crystal  symmetry  system  functional  remark  result
NiFeO(VO4)  Pnma, #62  at T = 300 K  ML-r2SCAN+U  -  isotopically pure lattice thermal conductivity 6.1 W/(m K)
WN/AlGaSb2(001) Schottky contact  -  -  ML-r2SCAN with HSE06 band edges  this method failed a lab check  electron barrier 0.40 eV
Ta2AlC/6H-SiC(000-1) Schottky contact  -  -  ML-r2SCAN with HSE06 band edges  this method failed a lab check  electron barrier 0.14 eV
Ni0.4Co0.31Al0.29 glass  -  -  ML-r²SCAN  a learned potential made the glass  density 7.13 g/cm³
Pr4Mg3Al9Cu4  Pm, #6  -  ML-r²SCAN  -  shear modulus 47.1 GPa
Y2AlGe  Amm2  -  ML-r²SCAN  -  energy of formation -0.80 eV/atom
Sn4Ge3Au2  R3, #146  -  ML-r²SCAN  -  phonon-limited resistivity at 300 K 54 μΩ cm
CdGa10O16  R3m, #160  -  ML-r²SCAN  -  mean lattice thermal conductivity with one isotope of each element at 300 K by the Boltzmann equation in r2SCAN 6.9 W/(m K)
Gd7LuGa8O24  Cm, #8  -  ML-HSE  -  electronic permittivity 4.10
Ba8As3PCl4  R-3m  -  ML-r2SCAN+rVV10  -  hole mass 4.5 m_e
Na4LiBr5  Amm2  -  ML-r2SCAN+rVV10  -  mean electron mass 0.36 m_e
Tl2Se2O7  P1, #1  -  ML-r²SCAN  -  predicted band gap 3.41 eV